amorphous Ba0.57Si0.32Mg0.11O1.2N0.08
functional: ML-r2SCAN+rVV10
remark: a learned potential made the glass
formation energy: -3.04 eV per atom

amorphous Hf0.71Lu0.18Zr0.11O1.16N0.5
functional: ML-r2SCAN+rVV10
remark: a learned potential made the glass
formation energy: -3.11 eV per atom

amorphous Se77Zr16In7
functional: ML-r2SCAN+rVV10
remark: a learned potential made the glass
formation energy: -0.58 eV per atom

amorphous SrO–Sc2O3 (72.6 mol% SrO, 27.4 mol% Sc2O3)
functional: ML-r2SCAN+rVV10
remark: a learned potential made the glass
formation energy: -3.36 eV per atom

amorphous TeO2-TiO2-SiO2 (molar ratio 59:35:6)
functional: ML-r2SCAN+rVV10
remark: a learned potential made the glass
formation energy: -1.95 eV per atom

amorphous ZnO–Al2O3–In2O3 (67.5 mol% ZnO, 19.2 mol% Al2O3, 13.2 mol% In2O3)
functional: ML-r2SCAN+rVV10
remark: a learned potential made the glass
formation energy: -2.12 eV per atom

amorphous Bi2O3–TiO2–ZrO2 (31.6 mol% Bi2O3, 40.8 mol% TiO2, 27.6 mol% ZrO2)
functional: ML-r2SCAN+rVV10
remark: a learned potential made the glass
formation energy: -2.53 eV per atom

amorphous Ta2O5–HfO2–ZrO2 (38.9 mol% Ta2O5, 40.3 mol% HfO2, 20.8 mol% ZrO2)
functional: ML-r2SCAN+rVV10
remark: a learned potential made the glass
formation energy: -3.30 eV per atom

amorphous Al2O3–BaO–CaO–B2O3 (26 mol% Al2O3, 39.7 mol% BaO, 23.3 mol% CaO, 11 mol% B2O3)
functional: ML-r2SCAN+rVV10
remark: a learned potential made the glass
formation energy: -3.15 eV per atom

amorphous B77Y23 oxide
functional: ML-r2SCAN+rVV10
remark: a learned potential made the glass
formation energy: -2.89 eV per atom

amorphous ZrO2-GeO2 (molar ratio 55:45)
functional: ML-r2SCAN+rVV10
remark: a learned potential made the glass
formation energy: -2.78 eV per atom

amorphous Si0.63B0.37O0.49N0.88
functional: ML-r2SCAN+rVV10
remark: a learned potential made the glass
formation energy: -1.56 eV per atom